Surrogate-model predictions for known or invented materials:

[ML-r2SCAN+rVV10 with HSE06 band edges] P63mc AlN(10-10) on Fd-3m C(100), fit 3: valence offset (film less substrate) = -1.92 eV
[ML-r2SCAN+rVV10] Ir2Se2Y7 in Imm2: estimated band gap = 0.00 eV